Within ML-r2SCAN+rVV10 with HSE06 band edges, Pm-3m ScAl3(100) on P4/nbm BaAl2Te4(100) (remark: this method failed a lab check) is found to have an n-type SBH of 0.27 eV.

Within ML-r2SCAN+rVV10 with HSE06 band edges, tetragonal ZrAl3 (001)/orthorhombic BaTiO3 (100) (remark: this method failed a lab check) is found to have an n-type SBH of 0.29 eV.

Within ML-r2SCAN+rVV10 with HSE06 band edges, cubic TiW (100) [bcc (100)]/cubic MgS (100) (remark: this method failed a lab check) is found to have an n-type SBH of 0.56 eV.

orthorhombic Ni2Si (101)/hexagonal MnTe (11-20) was studied in ML-r2SCAN+rVV10 with HSE06 band edges (remark: this method failed a lab check), where its n-type SBH equals 0.75 eV.

Within ML-r2SCAN+rVV10 with HSE06 band edges, tetragonal WSi2 (001)/cubic CdS (110) (remark: this method failed a lab check) is found to have an n-type SBH of 0.11 eV.

Within ML-r2SCAN+rVV10 with HSE06 band edges, orthorhombic PtSi (011)/cubic ThO2 (111) (remark: this method failed a lab check) is found to have an n-type SBH of 2.15 eV.

hexagonal Zr (0001)/orthorhombic Ca2GeO4 (100) was studied in ML-r2SCAN+rVV10 with HSE06 band edges (remark: this method failed a lab check), where its n-type SBH equals 0.55 eV.

orthorhombic TiSi (001)/cubic ScNiSb (110) was studied in ML-r2SCAN+rVV10 with HSE06 band edges (remark: this method failed a lab check), where its n-type SBH equals 0.19 eV.